Approximate values from a learned model for possibly hypothetical materials (not simulated directly).

Ti₂InC in R3̄m was studied in ML-DFT (r2SCAN), where its resistivity at 300 K equals 13.4 μΩ cm. Hf₃GaN in Cmcm was studied in ML-DFT (r2SCAN), where its resistivity at 300 K equals 30.3 μΩ cm. Mg₆Sc₂Zn₂Ga₉ in P4/mmm was studied in ML-PBEsol+SOC, where its resistivity at 300 K equals 12.6 μΩ cm. Within ML-DFT (r2SCAN), Sc3Tc2Zn in P4/ncc is found to have a resistivity at 300 K of 27.6 μΩ cm.